{"formula": "C6H24N4O8", "sg": "P-1", "xc": "ML-HSE06", "predicted band gap [eV]": 6.4}
{"formula": "Fe2AsP3", "sg": "Pm", "xc": "ML-HSE06", "predicted band gap [eV]": 1.3}
{"formula": "Ba6Al2GaAs7", "sg": "F222", "xc": "ML-HSE06", "predicted band gap [eV]": 1.4}
{"formula": "CdIn10SnTe12Se6", "sg": "C2", "xc": "ML-HSE06", "predicted band gap [eV]": 1.3}
{"formula": "K2YAcTe4", "sg": "P2/m", "xc": "ML-HSE06", "predicted band gap [eV]": 2.2}
{"formula": "KV3Se4", "sg": "Pnma", "xc": "ML-HSE06", "predicted band gap [eV]": 1.3}
{"formula": "Sc5GaS5", "sg": "C2/m", "xc": "ML-HSE06", "predicted band gap [eV]": 0.0}
{"formula": "RbGaSe3", "sg": "C2/m", "xc": "ML-HSE06", "predicted band gap [eV]": 2.3}
{"formula": "H5C4N3", "sg": "P-31m", "xc": "ML-DD-RSH-CAM", "predicted band gap [eV]": 7.5}
{"formula": "Ba3Te2S", "sg": "Immm", "xc": "ML-evGW0", "predicted band gap [eV]": 3.2}
{"formula": "SrSiH6", "sg": "R-3m", "xc": "ML-HSE06", "predicted band gap [eV]": 3.0}
{"formula": "MnGaInTe3Sn", "sg": "P1", "xc": "ML-HSE06", "predicted band gap [eV]": 1.4}
{"formula": "HfSi39C40", "sg": "Cm", "xc": "ML-HSE06", "predicted band gap [eV]": 2.9}
{"formula": "KMg2PSe", "sg": "C2/m", "xc": "ML-HSE06", "predicted band gap [eV]": 2.7}
{"formula": "CuSn2AsSe2", "sg": "I-4m2", "xc": "ML-GW (G0W0@r2SCAN)", "predicted band gap [eV]": 0.2}
{"formula": "Ba4IrO6(O2)", "sg": "P21/m", "xc": "ML-HSE06", "predicted band gap [eV]": 1.2}
{"formula": "Cs2TlCoO4", "sg": "I-42m", "xc": "ML-HSE06", "predicted band gap [eV]": 2.5}
{"formula": "C16H13FS3", "sg": "R-3m", "xc": "ML-HSE06", "predicted band gap [eV]": 3.0}
{"formula": "TaBi2Pb2O4F7", "sg": "P-1", "xc": "ML-HSE06", "predicted band gap [eV]": 4.5}
{"formula": "MgIn16Al14SiP32", "sg": "P1", "xc": "ML-HSE06", "predicted band gap [eV]": 2.3}
{"formula": "CsSrAuS2", "sg": "Cmme", "xc": "ML-GW (G0W0@r2SCAN)", "predicted band gap [eV]": 3.7}
{"formula": "kesterite Cu2BeSnS4", "xc": "ML-HSE06", "predicted band gap [eV]": 1.7}
{"formula": "C14H18N4O4", "sg": "P21/c", "xc": "ML-HSE06", "predicted band gap [eV]": 3.8}
{"formula": "CsRb2VSe3Te", "sg": "Pnma", "xc": "ML-G0W0 with spin-orbit coupling", "predicted band gap [eV]": 2.6}